Values estimated by a neural network.

crystal & symmetry & system & functional & remark & result \\
\hline
O$_{12}$WY$_{6}$ & #148 & Eu$_{\mathrm{Y}}$, Δμ at the growth limit of lowest defect ΔH$_{f}$ & ML-r²SCAN with HSE06 band edges & further charges may be stable & E$_{form}$ at the VBM (q = 0) 0.2 eV \\
In$_{3}$Ir$_{2}$Ni & #65 & - & ML-DFT-r2SCAN & - & maximum plasma frequency 5.8 eV \\
(001) B$_{2}$Cu$_{2}$OSe$_{3}$ surface & #5 & - & ML-DFT-r2SCAN & - & average surface stress (f$_{xx}$ + f$_{yy}$)/2 (positive in tension) 0.9 N/m \\
AlCa$_{2}$O$_{6}$Pd & #71 & - & ML-DFT-r2SCAN & - & root-mean-square Fermi velocity 1.5 ×10⁵ m/s \\
Ag$_{5}$NiZr$_{6}$ & #65 & - & ML-DFT-r2SCAN & - & 650 nm reflectance 58 % \\
Al$_{12}$CrLa$_{2}$Sr$_{2}$ & #139 & - & ML-DFT-r2SCAN & - & C11 120 GPa \\
Be$_{2}$MgS$_{3}$ & #44 & temp. 300 K & ML-r²SCAN+rVV10 & - & phonon thermal conductivity (κ$_{ph}$) 30 W m⁻¹ K⁻¹ \\
AuBa$_{2}$Ca$_{3}$N$_{2}$Ni & #123 & - & ML-r²SCAN+rVV10 & - & C12 34 GPa \\
AgPr3S5 & C2/m & - & ML-DFT-r2SCAN & - & specific heat c$_{v}$ at 298 K 0.31 kJ/(kg K) \\
Ru32Si15B & Cm & - & ML-DFT-r2SCAN & - & magnitude of the spin polarisation of the Fermi-level density of states 2 % \\
ordered Be$_{7}$Si$_{0.5}$Ge$_{0.5}$Pd$_{4}$ & #217 & - & ML-DFT-r2SCAN & - & dip position in the reflection spectrum 486 nm \\
CoAl(110) on LaB6(111) (calcium hexaboride structure) & - & - & ML-r²SCAN+rVV10 & - & interface distance d$_{int}$ 1.7 Å \\
BrF$_{2}$Na & #166 & - & ML-DFT-r2SCAN & - & speed of longitudinal sound waves 3.6 km/s \\
HfO$_{12}$Te$_{3}$Tl$_{2}$Zr & #2 & - & ML-r²SCAN+rVV10 shifted to the HSE06 gap & - & 589 nm birefringence 0.13 \\
KPtHfBr7 & Pnna & - & ML-DFT-r2SCAN & - & pressure coefficient of the band gap dE_g/dP -81 meV/GPa \\
HgBaO2 & R-3m & - & ML-DFT-r2SCAN & - & c-axis hole mass m$_{h}$,c 1.6 m₀ \\